{"compound": "bilayer VOI₂", "method": "ML-r2SCAN+rVV10", "remark": "this method failed a lab check", "reversible work of separation per unit interface area [J/m²]": 0.258}
{"compound": "Lu₁₁Y₅O₂₄", "space_group": "P1, No. 1", "method": "ML-DFT (r2SCAN)", "effective hole mass [m₀]": 5.7}